Q: What does ML-HSE06 with spin–orbit coupling give for In0.6875Al0.125Ga0.1875P/AlAs, pseudomorphic on InP(001) (remark: this method failed a lab check)?
A: The CBO (AlAs − In0.6875Al0.125Ga0.1875P) is 0.13 eV.

Q: What does an ML model of a dielectric-dependent hybrid with spin–orbit coupling give for KNb0.5Ta0.5O3/LaY0.25Al0.75O3, pseudomorphic on SrTiO3(001) (remark: this method failed a lab check)?
A: The VBO (KTa0.5Nb0.5O3 − LaAl0.75Y0.25O3) is -0.08 eV.

Task: estimate the ML model of a dielectric-dependent hybrid with spin–orbit coupling result for BaZrO3/LaInO3, pseudomorphic on Ba0.5Pb0.5SnO3(001) (remark: this method failed a lab check).
Answer: VBO (BaZrO3 − LaInO3) -0.45 eV

Task: estimate the ML-r2SCAN+rVV10 with HSE06 band edges result for a Sb-for-Se substitution in cadmium(II) selenide in F-43m, cubic (in the growth that favours it most) (remark: further charges may be stable).
Answer: formation energy with the Fermi level at midgap 1.17 eV

Task: estimate the ML-r²SCAN result for MgZr3Ru4(112) in Pmmm, orthorhombic.
Answer: specific surface energy 2.29 J m-2

Q: What does ML-r2SCAN with HSE06 band edges give for the LaPt5–F-terminated diamond(111) interface (remark: this method failed a lab check)?
A: The n-type barrier height is 0.67 eV.

Q: What does ML-r2SCAN+D3 give for amorphous Se77Si23 (remark: a learned potential made the glass)?
A: The predicted band gap (tail states excluded) is 2.04 eV.

Q: What does ML-r²SCAN give for K3YSi2O7 in R-3?
A: The hole effective mass is 6.6 m_0.